Surrogate-model predictions

## 4H-SiC, Na-Zn pair (Na_i–Zn_Si)
surrogate HSE06 results
association energy (positive means attraction) for neutral pair from neutral constituents: 3.58 eV

## monoclinic Ga2O3, Si-S pair (Si_O–S_O)
surrogate HSE06 results
association energy (positive means attraction) for S_O⁰ + Si_O²⁻ → (S_O–Si_O)²⁻: 0.22 eV

## zinc-blende GaAs (space group F-43m), C on Ga's site next to Mg on Ga's site
surrogate HSE06 results
association energy (positive means attraction) for Fermi energy at mid-gap: 0.52 eV

## o-HfO2 (space group Pca21), K-La pair (K_i–La_Hf)
ML-predicted HSE06 results
association energy (positive means attraction) for La_Hf⁰ + K_i⁺ → (La_Hf–K_i)⁺: 0.22 eV

## AlN, In-As pair (In_Al–As_N)
ML-HSE06 results
association energy (positive means attraction) for As_N⁰ + In_Al⁰ → (As_N–In_Al)⁰: -0.07 eV

## monoclinic ZrO2 (space group P21/c), Al on Zr's site next to P on O's site
estimated HSE06 results
association energy (positive means attraction) for Fermi level at the host's own trapped hole's level: 2.32 eV

## α-quartz SiO2 (space group P3221), K-Te pair (K_i–Te_O)
ML-estimated HSE06 results
association energy (positive means attraction) for Fermi energy at mid-gap: 0.36 eV

## GaN, Ta-Ca pair (Ta_Ga–Ca_Ga)
estimated HSE06 results
association energy (positive means attraction) for neutral pair from neutral constituents: 3.2 eV